Nb3In3C (Fd-3m) by ML-r2SCAN meta-GGA -> imaginary dielectric function ε2 (interband only) at 3 eV 18.2